formula, space group, system, functional, remark, result
orthorhombic Sn3ZnBa2, "Pmm2, #25", -, ML-DFT-r2SCAN, -, bulk modulus K 37 GPa
hexagonal Bi2RhSc3Hf3, "P-62m, #189", -, ML-DFT-r2SCAN, -, plasma frequency 2.7 eV
Os(0001)/TaN(110) (rock salt structure) stack, -, -, ML-r2SCAN+rVV10, this method failed a lab check, work of separation (WoS) 4.8 J m⁻²
amorphous Ti52Si5Sb11S32 (at.%), -, -, ML-r2SCAN+rVV10, a learned potential made the glass, volumetric mass density 4.5 g/cm3
hexagonal Co3NaSe3(10-10), "P6_3/m, #176", -, ML-r2SCAN+rVV10, -, valence band maximum below the vacuum level 4.1 eV
monoclinic AlGaO3, "C2/m, #12", germanium replacing gallium, ML-DD-RSH-CAM, further charges may be stable, transition level ε(−/0) measured from the VBM 6.4 eV
cubic Ti2LiO4(110), "Fd-3m, #227", -, ML-DFT-r2SCAN, -, surface energy per unit area 1.3 J m⁻²
Fm-3m CaF2(111) on P3221 CO2(10-10), -, -, ML-r2SCAN+rVV10 with HSE06 band edges, -, valence band offset Ev(film) − Ev(substrate) -0.2 eV
orthorhombic CuY2CsOSe3, "Cmcm, #63", -, ML-r2SCAN+rVV10, -, predicted energy gap 1.6 eV
monoclinic RuFe2TiF12, "Cm, #8", -, ML-r2SCAN+U, -, predicted energy gap 0.5 eV
"interface of SrZrxHf1−xO3 (x = 0.25) with Ca0.5Pb0.5Sn0.25Ti0.75O3, (001) orientation, at the in-plane lattice constant of Ba0.5Pb0.5TiO3", -, -, an ML model of a dielectric-dependent hybrid+SOC, this method failed a lab check, valence band offset Ev(first layer) − Ev(second layer) -1.6 eV
Pm-3m TiIr3(110) on Fm-3m CeO2(111), -, -, ML-r2SCAN+rVV10 with HSE06 band edges, this method failed a lab check, n-type Schottky barrier height 0.8 eV
Na2VF5, C2/c, -, ML-r2SCAN+U and HSE06, -, static εr 6.0
amorphous Ge35Si16Se49 (at.%), -, -, ML-r2SCAN+D3, a learned potential made the glass, energy of formation -0.1 eV/atom
Pbca HfO2(010) covered by R-3m NaHF2(01-12), -, -, ML-r2SCAN+rVV10 with HSE06 band edges, -, valence band offset Ev(film) − Ev(substrate) -3.3 eV
tetragonal Pd4Tl16Sc10K3, "I-42m, #121", -, ML-DFT-r2SCAN, -, predicted energy gap 0.0 eV
amorphous Sc44Al42Ba14 oxynitride with 36% N, -, -, ML-r2SCAN+rVV10, a learned potential made the glass, formation energy E_f -2.7 eV/atom
amorphous (In2O3)0.493(SnO2)0.284(ZnO)0.134(WO3)0.09, -, -, ML-r2SCAN+rVV10, a learned potential made the glass, volumetric mass density 6.8 g/cm3
hexagonal Ag, "P6_3/mmc, #194", Si at infinite dilution, ML-DFT-r2SCAN, -, ΔH_sol (elemental solute reference) 0.8 eV
monoclinic Sb2MoSnO6, "C2/c, #15", -, ML-r2SCAN+U, -, hole effective mass 2.5 m_e
Rb2AuAs, Cmcm, -, ML-DFT-r2SCAN, -, modulus of elasticity in shear 9 GPa
"interface of InxGa1−xAs (x = 0.625) with AlAs, (001) orientation, at the in-plane lattice constant of GaSb", -, -, ML-HSE06+SOC, this method failed a lab check, valence band offset Ev(first layer) − Ev(second layer) 0.3 eV
orthorhombic ordered Ge0.5Si0.5B2(001), "Pmmn, #59", -, ML-DFT-r2SCAN, -, surface energy per unit area 1.8 J m⁻²
amorphous Si32In15As5Se48, -, -, ML-r2SCAN+rVV10, a learned potential made the glass, modulus of elasticity 30 GPa